compound  symmetry  case  theory  result
Nb  Im-3m, cubic  dilute solid solution of scandium  ML-r²SCAN  heat of solution from its element 0.56 eV
Bi24Ga7AlO48  Cm  -  ML-r²SCAN  bulk modulus 58 GPa